Calculated results with some random noise added

{"formula": "Si2N2O", "sg": "Cmc21", "case": "C on N's site next to O on N's site", "xc": "approximate HSE06", "remark": "C_N–O_N(0) has rearranged away from the named sites", "ε(0/2-) − Ev [eV]": 5.32}